Output of a DFT surrogate for real and hypothetical materials (not first-principles results).

formula, symmetry, functional, result
La6GeP4, Cmcm, ML-r2SCAN+rVV10, A_U 0.5
Pt5Ir4Al, P4/mmm, ML-r2SCAN, max. plasma freq. 6.9 eV